* triclinic Si₂H₆OSe [#1]: ML-r2SCAN+rVV10 hole effective mass m_h* 2.12 m_0
* triclinic Pb₈Cr₇PoO₃₂ (012̄) surface [#1]: ML-r²SCAN ionisation energy 6.82 eV